Surrogate-model predictions

| Formula | Method | Remark | Ideal work of separation [J m-2] |
|---|---|---|---|
| rhombohedral GaF3(01-12) grown on trigonal SrSb2O6(10-11) | surrogate r²SCAN+rVV10 | - | 1.13 |
| P63/mmc PdTe(0001) on C2/m TaTe2(20-1) | surrogate r²SCAN+rVV10 | - | 0.97 |
| cubic La(111) grown on tetragonal Mo5Si3(110) | surrogate r²SCAN+rVV10 | - | 3.05 |
| cubic Ca(100) grown on cubic BaSnO3(100) | surrogate r²SCAN+rVV10 | this method failed a lab check: work of separation | 3.39 |
| tetragonal Ga2AsP(100) [zincblende (110)] grown on monoclinic Bi2In4S9(001) | surrogate r²SCAN+rVV10 | - | 1.02 |
| R-3c Ti2O3(0001) on Pnma GeSe(100) | surrogate r²SCAN+rVV10 | this method failed a lab check: work of separation | 1.27 |
| P4/mmm TiAl(101) on P6/mmm YSi2(10-10) | surrogate r²SCAN+rVV10 | - | 2.55 |
| P4/mmm MnIr(112) on Pm-3m NbIr3(110) | surrogate r²SCAN+rVV10 | - | 6.2 |
| α-Ga(111) grown on PuBr3-type DyCl3(010) | surrogate r²SCAN+rVV10 | this method failed a lab check: work of separation | 0.37 |
| Ir(111) on a TiAl-terminated antiperovskite-type Ti3AlC(001) substrate | surrogate r²SCAN+rVV10 | this method has passed no lab check, and failed one on pairs that react | 4.76 |
| orthorhombic Pt2Ge3(100) grown on rhombohedral LiRhO2(0001) | surrogate r²SCAN+rVV10 | this method failed a lab check: work of separation | 0.8 |
| tetragonal CuInS2(110) grown on cubic KCl(110) | surrogate r²SCAN+rVV10 | - | 0.44 |
| Pm-3m BaZrO3(110) on P3121 B2O3(01-11) | surrogate r²SCAN+rVV10 | - | 1.03 |
| cubic LaTe(100) grown on fcc Rh(111) | surrogate r²SCAN+rVV10 | - | 2.65 |
| tetragonal Nb3B2(111) grown on TiSi2(001) (Cmcm) | surrogate r²SCAN+rVV10 | - | 4.2 |
| rhombohedral LiPb(11-20) grown on β-PbF2(111) | surrogate r²SCAN+rVV10 | this method failed a lab check: work of separation | 0.82 |